compound, symmetry, case, theory, result
PdPo₇O₁₆, C2, -, ML-r2SCAN0, formation energy from the elements -0.96 eV per atom
Mo₄CoYRb₂O₁₆, I4, at 300 kelvin, ML-r2SCAN, isotopically pure lattice thermal conductivity 0.95 W/m·K
Ti₄Si₃AsS₄, Pnnm, -, ML-PBEsol, bulk resistivity at room temperature 28.4 μΩ cm
SrZn2Sn4B, P1, (100) surface, ML-RPBE, RPBE ΔE_ads(*H) -0.07 eV